Machine-learning estimates, not calculations

crystal  system  theory  result
monoclinic HfO2  La_Hf substitutional defect adjacent to the Ba_Hf substitutional defect  ML-HSE06  equilibrium binding energy at the host's own trapped hole's level 0.12 eV
wurtzite GaN  W on the Ga site beside substitutional Fe on the Ga sublattice  surrogate HSE06  binding energy (positive if they attract) (Fe_Ga(-1) + W_Ga(+1) → Fe_Ga–W_Ga(0)) 0.73 eV